Ba2IrAl7 intermetallic (P-4m2, #115) was studied in ML-r2SCAN meta-GGA, where its DOS(E_F) equals 0.459 per eV per atom. YCu5P2 (Immm) was studied in ML-r2SCAN meta-GGA, where its DOS(E_F) equals 0.259 per eV per atom.